# Approximate values from a learned model for real and hypothetical materials (not first-principles results)

junction between β-Al$_{1.25}$In$_{0.5}$Ga$_{0.25}$O$_3$ and β-(Al$_x$Ga$_{1-x}$)$_2$O$_3$ (x = 0.375) on β-Al$_{0.25}$In$_{0.25}$Ga$_{1.5}$O$_3$(010) by an ML model of a dielectric-dependent hybrid+SOC (remark: this method failed a lab check) => band offset VBM(β-Al$_{1.25}$In$_{0.5}$Ga$_{0.25}$O$_3$) − VBM(β-Al$_{0.75}$Ga$_{1.25}$O$_3$) -0.2 eV
Ba3Ag3Zn [Cmcm], (021) surface by ML-DFT-r2SCAN => electron work function 2.2 eV
barium strontium aluminum oxide (Ba$_2$SrAlO) [P4/mmm, No. 123] by ML-r²SCAN+rVV10 => G 23 GPa
iron nitride (FeN) [P6$_2$22, No. 180] by ML-r²SCANh => ion-clamped dielectric constant 14
SiAl$_5$ [Cmmm, No. 65] by ML-DFT-r2SCAN => incompressibility 94 GPa
YTaO$_4$(010) (M′-fergusonite structure) covered by Cu(001) by ML-r²SCAN+rVV10 with HSE06 band edges => barrier height Φ$_{Bn}$ 1.0 eV
In$_6$Sn$_3$MoWO$_{19}$ [C2/m, No. 12] by ML-r²SCAN+rVV10 => G 82 GPa
amorphous As37P23Se40 by ML-r²SCAN+rVV10 (remark: a learned potential made the glass) => per-atom formation energy 0.0 eV/atom
Ir(111)/monolayer ZrS$_2$ junction by ML-r²SCAN+rVV10 with HSE06 band edges (remark: this method failed a lab check) => barrier height Φ$_{Bn}$ 0.7 eV
nickel copper oxide (Ni$_3$Cu$_3$O) [Fd$\bar{3}$m, No. 227], neutral missing Cu atom (v$_{\mathrm{Cu}}$), Cu-rich by ML-DFT-r2SCAN => defect formation enthalpy ΔH$_f$ 0.7 eV
P21/m HfS3(001) on Fd-3m Si(110), fit 4 by ML-r²SCAN+rVV10 (remark: this method failed a lab check) => W$_{sep}$ 0.9 J/m^2
cobalt platinum oxide (CoPtO$_3$) [R$\bar{3}$, No. 148], N atom occupying an O lattice site (N$_{\mathrm{O}}$), in the growth that favours it most by ML-r²SCAN with HSE06 band edges (remark: further charges may be stable) => formation energy ΔE$_f$ with the Fermi level at the center of the bandgap 2.9 eV